| Formula | Symmetry | Case | Method | Remark | Result |
|---|---|---|---|---|---|
| Sc5Zn2Sn3O2 | Immm | - | ML-r2SCAN+rVV10 | - | K_0 90 GPa |
| intermetallic Ni₃RhIn₅ | P6̄2m | single In ↔ Rh site swap, charge: 0 | ML-r²SCAN | - | energy required to interchange two atoms on nearby lattice sites 1.51 eV |
| amorphous AlSiOxNy (Al:Si = 59:41, O:N = 66:34) | - | - | ML-r²SCAN | a learned potential made the glass | estimated E_g including tail states 3.38 eV |
| intermetallic WIr₂Au(111) | Fm3̄m | - | ML-r²SCAN | - | γ_surf 1.63 J/m2 |
| amorphous HfO₂ covered by IrMo | - | - | ML-r²SCAN | a learned potential made the glass | unrelaxed W_sep 2.82 J/m2 |
| nickel indium sulfide NiIn₅S₈ | P2/m | - | ML-r²SCAN | - | estimated band gap E_g 0.14 eV |
| vanadium sulfide V₉S₁₆ | Pm | (101) surface | ML-r2SCAN+rVV10 | - | γ_surf 0.49 J/m2 |
| In₃Zn₄SiTe₃P₅ | P1̄ | - | ML-r²SCAN | - | optical dielectric constant 9.3 |
| Y2MgCa3 | Fmmm | - | ML-r²SCAN | - | ΔE_f 0.04 eV per atom |
| CeTeCl | Pnma | - | ML-r²SCAN | - | high-frequency dielectric constant ε_∞ (r2SCAN) 7.61 |
| amorphous Sb11Ga14Te66Se9 | - | - | ML-r2SCAN+D3 | a learned potential made the glass | E_form -0.09 eV per atom |
| intermetallic HfAl₁₂ | P6₃/m | - | ML-r²SCAN | - | estimated band gap E_g 0.00 eV |
| Ca2SeCl2 | R-3m | - | ML-r2SCAN+rVV10 | - | effective mass of holes 1.52 m_0 |
| intermetallic Au₂Ga₂Hf(101̄2) | P3̄m1 | - | ML-r²SCAN | - | E_vac − E_F 4.46 eV |
| SrMg(110)/KAlF₄(001) junction | - | - | ML-r2SCAN+rVV10 | this method failed a lab check | work of interfacial separation 0.20 J/m2 |
| TiPt8 on Si(110), with segregated B | - | - | ML-r2SCAN with HSE06 band edges | this method failed a lab check | φ_Bn 0.79 eV |
| hafnium osmium carbide Hf₄Os₂C | Fd3̄m | - | ML-r²SCAN | - | unscreened plasma frequency 1.78 eV |
| Fddd TiSi2(010) on Cmc21 Mg2PN3(100), fit 2 | - | - | ML-r2SCAN+rVV10 | this method failed a lab check | work of interfacial separation 1.37 J/m2 |
| Gd₂O₃(110)/GaAs(111)B interface | - | - | ML-r2SCAN+rVV10 with HSE06 band edges | 4f levels left out | valence band offset (Gd₂O₃ relative to GaAs) -2.94 eV |
| MnGeI₄(100) | C2/m | - | ML-r2SCAN+rVV10 | - | ionization energy 5.94 eV |
| amorphous As₀.₂₄Te₀.₀₄Se₀.₇₂ | - | - | ML-r2SCAN+rVV10 | a learned potential made the glass | elastic modulus 13.7 GPa |
| Sn₃RbPO₉ | P6̄c2 | - | ML-r²SCAN | - | optical dielectric constant 3.09 |
| Sc2Ga5RhO12 | P-1 | - | ML-r²SCAN | - | estimated band gap E_g 2.09 eV |
| amorphous As₀.₃₄Sb₀.₀₈Te₀.₄S₀.₁₈ | - | - | an ML model of a learned potential | - | mass density 4.92 g cm⁻³ |
| Si₀.₁₂₅Ge₀.₈₇₅/Si₀.₆₂₅Ge₀.₃₇₅ heterostructure on a (110) Ge substrate | - | - | ML-HSE06 + spin-orbit coupling | this method failed a lab check | valence band offset (Si₀.₁₂₅Ge₀.₈₇₅ relative to Si₀.₆₂₅Ge₀.₃₇₅) 0.29 eV |
| Ag₈GeS₆(310) | I4/m | - | ML-r²SCAN | - | ionization energy 5.51 eV |
| IrOsAlSi2 | I4mm | - | ML-r²SCAN | - | ΔE_f -0.60 eV per atom |
| thallium palladium selenide TlPd₂Se₃ | P3̄m1 | single Pd ↔ Tl site swap, charge: 0 | ML-r²SCAN | - | energy required to interchange two atoms on nearby lattice sites 2.29 eV |
| amorphous ZrO₂ covered by crystalline ReTi, interfacial oxygen 4.5 nm⁻² | - | - | ML-r²SCAN | a learned potential made the glass | unrelaxed W_sep 4.26 J/m2 |
| PbS3O10 | Pbcn | - | ML-HSE | - | optical dielectric constant 2.68 |
| Al₀.₄₃₇₅Ga₀.₅₆₂₅As/AlAs₀.₈₇₅Sb₀.₁₂₅ heterostructure on a (001) GaP substrate | - | - | ML-HSE06 + spin-orbit coupling | this method failed a lab check | valence band offset (Al₀.₄₃₇₅Ga₀.₅₆₂₅As relative to AlAs₀.₈₇₅Sb₀.₁₂₅) 0.04 eV |
| tantalum silicide Ta₄Si | Cmcm | (111) surface | ML-r²SCAN | - | E_vac − E_F 4.10 eV |